Surrogate-model predictions

Q: What does ML-HSE06 give for a nearest-neighbor pair of rhenium replacing a gallium atom and lithium on the gallium site in wurtzite GaN [P63mc]?
A: The pair binding energy for a Fermi level at the conduction band's bottom is 0.44 eV.